Surrogate-model predictions

At the surrogate r²SCAN+rVV10 level, YB₄ (100) [P4/mbm] on ZrGeO₄ (001) [I4₁/a] (remark: this method failed a lab check: work of separation) shows a work of separation of 1.5 J/m².
According to surrogate r²SCAN+rVV10, Ge (100) [Fd3̄m] on KZnF₃ (110) [Pm3̄m] has a work of separation of 0.9 J/m².
At the surrogate r²SCAN+rVV10 level, NiSb (101̄0) [P6₃/mmc] on BiGaO₃ (100) [Pcca] (remark: this method failed a lab check: work of separation) shows a work of separation of 0.7 J/m².
According to surrogate r²SCAN+rVV10, I4/m Ti4O5(101) on Cmcm BaPd(111) has a work of separation of 2.1 J/m².
At the surrogate r²SCAN+rVV10 level, Cmcm LaRh(010) on Fm-3m Ca(111) shows a work of separation of 1.1 J/m².
At the surrogate r²SCAN+rVV10 level, P-3m1 Sc2C(0001) on Cm AlGa3N4(010) [wurtzite (11-20)] (remark: this method failed a lab check: work of separation) shows a work of separation of 3.1 J/m².
According to surrogate r²SCAN+rVV10, TbTe (100) [Fm3̄m] on MnO₂ (100) [P4₂/mnm] (remark: this method failed a lab check: work of separation) has a work of separation of 2.6 J/m².
At the surrogate r²SCAN+rVV10 level, Fm-3m Cu(111) on I4/mmm La2BiO2(101) shows a work of separation of 1.5 J/m².
At the surrogate r²SCAN+rVV10 level, Pm-3n Nb3Sn(110) on Fd-3m LaRu2(110) shows a work of separation of 5.6 J/m².
At the surrogate r²SCAN+rVV10 level, Ga (111) [Cmce] on YCu₅ (112̄1) [P6/mmm] shows a work of separation of 2.7 J/m².
According to surrogate r²SCAN+rVV10, Mo₂GaC (0001) [P6₃/mmc] on SrPd₅ (112̄1) [P6/mmm] has a work of separation of 4 J/m².
At the surrogate r²SCAN+rVV10 level, P63/mmc Mg(0001) on Imm2 Cu2SnTe3(010) shows a work of separation of 0.8 J/m².
According to surrogate r²SCAN+rVV10, Sb₂S₃ (100) [Pnma] on HfGeTe₄ (010) [Cmc2₁] has a work of separation of 0.3 J/m².
According to surrogate r²SCAN+rVV10, NiTe₂ (0001) [P3̄m1] on TbZn (111) [Pm3̄m] has a work of separation of 2.5 J/m².
At the surrogate r²SCAN+rVV10 level, Mo₅Si₃ (110) [I4/mcm] on NaH (100) [Fm3̄m] (remark: this method failed a lab check: work of separation) shows a work of separation of 1.3 J/m².
At the surrogate r²SCAN+rVV10 level, AlSb (110) [F4̄3m] on Ba₂PbO₄ (001) [I4/mmm] shows a work of separation of 1.3 J/m².
At the surrogate r²SCAN+rVV10 level, PdCu₃ (110) [Pm3̄m] on Si (110) [Fd3̄m] (remark: this method failed a lab check: work of separation) shows a work of separation of 3.1 J/m².
According to surrogate r²SCAN+rVV10, Co₂AlSi₂ (0001) [P3̄m1] on Fe (100) [Im3̄m] has a work of separation of 3.8 J/m².
At the surrogate r²SCAN+rVV10 level, YP (100) [Fm3̄m] on CuS₂ (100) [Pa3̄] shows a work of separation of 1 J/m².
At the surrogate r²SCAN+rVV10 level, Y (0001) on orthorhombic perovskite-structured NaTaO₃ (120) (remark: this method failed a lab check: a work of adhesion's change between two substrates) shows a work of separation of 2 J/m².
According to surrogate r²SCAN+rVV10, InS (101) [Pnnm] on Al₂O₃ (100) [C2/m] has a work of separation of 0.4 J/m².
According to surrogate r²SCAN+rVV10, Hf₂S (0001) [P6₃/mmc] on Nb₂AlC (0001) [P6₃/mmc] has a work of separation of 4.2 J/m².
According to surrogate r²SCAN+rVV10, P6/mmm LaCu2(10-11) on Pnma SrHfO3(001) (remark: this method failed a lab check: work of separation) has a work of separation of 1.4 J/m².
According to surrogate r²SCAN+rVV10, Ta₅N₆ (101̄0) [P6₃/mcm] on Ti₃Se₄ (101̄0) [P6₃/m] has a work of separation of 2.5 J/m².
According to surrogate r²SCAN+rVV10, LaCu₂ (101̄1) [P6/mmm] on Na (111) [Im3̄m] has a work of separation of 0.9 J/m².
According to surrogate r²SCAN+rVV10, TaN (100) [Fm3̄m] on YAg (100) [Pm3̄m] has a work of separation of 3 J/m².
At the surrogate r²SCAN+rVV10 level, RuAl (110) [Pm3̄m] on TbMg (110) [Pm3̄m] shows a work of separation of 3.1 J/m².
At the surrogate r²SCAN+rVV10 level, R-3m Sb(01-15) on Fm-3m Cu(111) shows a work of separation of 1.5 J/m².
According to surrogate r²SCAN+rVV10, PtCoO₂ (011̄2) [R3̄m] on Mo₃Ga (110) [Pm3̄n] has a work of separation of 3.2 J/m².
At the surrogate r²SCAN+rVV10 level, Pd (100) [Fm3̄m] on Sr₂Sn (100) [Pnma] (remark: this method failed a lab check: work of separation) shows a work of separation of 2.3 J/m².
At the surrogate r²SCAN+rVV10 level, TiB (210) [Pnma] on BaAg₅ (101̄0) [P6/mmm] shows a work of separation of 2.1 J/m².
At the surrogate r²SCAN+rVV10 level, GaAs (100) [F4̄3m] on Cu₃TaTe₄ (100) [P4̄3m] shows a work of separation of 0.8 J/m².